Estimates, from a fitted model

For each compound: ML-estimated band gap [electron volts]; ML-estimated atomic volume [Å³]
H3O5, 3.50 9.82
Na0.5SiAg7.5S6, 1.79 20.2
Tl0.8K1.2TiAs2Se6, 1.06 27.2
GaAs0.16Sb0.84, 0.64 27.4
Sc0.25Y0.75H6N2Cl3, 4.93 13.87
CsCeTeSe4, 1.41 32.6
Cr2Se2.99Pd0.01, 0.70 19.58
La2MgS4, 2.87 23.4